BaCaAg2As2 (P-3m1) / ML-r²SCAN / B0 56 GPa
NiGeTeO₆ (P3̄1c) / ML-r²SCAN+U / B0 161 GPa
W₃Ir₃Si (P6₃/m) / ML-r²SCAN+rVV10 / B0 335 GPa
ScRu2 (P63/mmc) / ML-r²SCAN / B0 209 GPa
In₂GaN₃ (P2₁) / ML-r²SCAN / B0 158 GPa
Y3CoWO6S3 (P63/m) / ML-r²SCAN / B0 132 GPa
SrBi₂ (P2₁/m) / ML-r²SCAN / B0 32.0 GPa
Sr₂CuH₆ (I4/mmm) / ML-r²SCAN / B0 53 GPa
Hf₄Nb₂V₆Si₈W (I4̄m2) / ML-r²SCAN / B0 187 GPa
Co₅Ni₅Pd₁₁Pt₅ (P4/mmm) / ML-PBEsol / B0 224 GPa
Te₈O₁₅ (P4̄m2) / ML-r²SCAN+U / B0 41.8 GPa
Co₃₁YO₄₈ (R3) / ML-r²SCAN / B0 247 GPa